trigonal SrCoOsO6 [P312, trigonal], temp. 300 K; ML-r2SCAN+U; κ_lat without phonon-isotope scattering 5.9 W/(m K)
bcc Cr, dilute solid solution of lanthanum; ML-DFT-r2SCAN; enthalpy of solution from the pure element 4.81 eV
amorphous S0.38Ge0.31As0.25Ga0.06; ML-r2SCAN+D3 (remark: a learned potential made the glass); form. energy -0.14 eV atom⁻¹
monoclinic KLiP2O6 [C2/c, monoclinic]; ML-DFT-r2SCAN; bulk modulus B0 36.2 GPa
(141)-oriented orthorhombic Cs4NiPtAs4 surface [Pnnm, orthorhombic]; ML-DFT-r2SCAN; E_surf 0.23 J m⁻²
amorphous La0.74Hf0.16Sc0.1Ox; ML-DFT-r2SCAN (remark: a learned potential made the glass); total dielectric constant (electronic + ionic) 25.2
tetragonal Sr2Nb5O9 (001)/tetragonal BaTiO3 (100) stack; ML-r2SCAN+rVV10 with HSE06 band edges (remark: this method failed a lab check); ΦBn 0.16 eV
orthorhombic Hf(SO4)2 [Pnma, orthorhombic]; ML-r2SCAN+rVV10; effective hole mass 6.6 m_0
Fe(110) on SnO2(100) (rutile structure); ML-r2SCAN+rVV10 with HSE06 band edges; ΦBn -0.39 eV
RbCuZnTe2 [Pnma]; ML-DFT-r2SCAN; bulk modulus B0 32.2 GPa
rhombohedral Na2SiB3 [R-3m, rhombohedral]; ML-DFT-HSE06; estimated VBM–CBM gap 1.84 eV
tetragonal Ta3V2Ag [P4/mmm, tetragonal]; ML-DFT-r2SCAN; estimated VBM–CBM gap 0.00 eV